Estimates, from a fitted model

# ML-estimated band gap [eV]; ML-estimated average volume per atom [Å³ per atom]; ML-estimated bulk modulus [gigapascals]; ML-estimated formation enthalpy [eV/atom]; ML-estimated highest Γ-point phonon frequency [wavenumbers]
Li0.66Pd0.34SiB6 = 2.03, 9.5, 146, -0.19, 1000
TbAl3S6 = 2.86, 21, 60, -1.6, 490
BaAg2SiSe4 [I222] = 1.79, 26, 41.0, -0.9, 400
YBi0.92Sb1.08ClO4 = 2.28, 16.2, 76, -2.2, 580
cubic CoP0.6As2.4 [No. 204] = 0.38, 16.6, 133, -0.29, 390
Cu2INO3 [Pnma] = 2.01, 16.8, 31.6, -0.34, 1300
K2Pt0.96Cd0.04Br4 = 1.91, 34, 12.9, -1.4, 240
SmGa2Bi2IO7 = 2.72, 17.1, 69, -2.0, 760
In2Sr3BaTe2Se5 = 2.05, 30, 35.7, -1.6, 240
BiMo2GdO9 = 3.02, 14.6, 78, -2.3, 900
CsInSe4 = 2.01, 33, 17.3, -0.72, 260
TlRbSe2 = 1.66, 31, 19.5, -0.75, 200
orthorhombic LiMgP0.65V0.35O4 [No. 62] = 3.65, 10.3, 93, -2.8, 1100
V0.7Sb0.3PO4 = 2.01, 12.1, 64, -2.4, 1200
Y2Ca2Se5 = 2.58, 27, 48.1, -2.2, 250
Gd2Ti1.88Pd0.12O7 = 3.20, 11.9, 196, -3.5, 780
ordered Mg0.5Zn0.5Te = 2.70, 30, 43.3, -0.8, 270
orthorhombic PdHgS2 [No. 63] = 1.30, 20, 37.7, -0.31, 360
RbAl3PtO7 = 3.07, 12.5, 114, -2.6, 880
As0.05P1.95O3 = 5.24, 15.7, 13.4, -1.8, 1200
Cr0.98Ti0.02S1.6 = 0.89, 16.8, 74, -0.9, 380
S3N2Ga2 = 2.42, 18.0, 43.2, -0.39, 1000
Y2Pt2S7 = 1.33, 20, 79, -1.3, 380
Sr3Nd2P4S16 = 3.18, 24, 38.2, -1.4, 580